Compound & Theory & Remark & Result \\
\hline
In$_{0.8125}$Ga$_{0.1875}$As$_{0.625}$P$_{0.375}$/GaPSb (Sb content 25%) interface, pseudomorphic on InP(110) & ML-HSE06 with spin–orbit coupling & this method failed a lab check & VBM of In$_{0.8125}$Ga$_{0.1875}$As$_{0.625}$P$_{0.375}$ relative to GaP$_{0.75}$Sb$_{0.25}$ -0.30 eV \\
InGaP (In content 50%)/InAlP (In content 12.5%) interface, pseudomorphic on InP(001) & ML-HSE06 with spin–orbit coupling & this method failed a lab check & VBM of In$_{0.5}$Ga$_{0.5}$P relative to In$_{0.125}$Al$_{0.875}$P 0.29 eV \\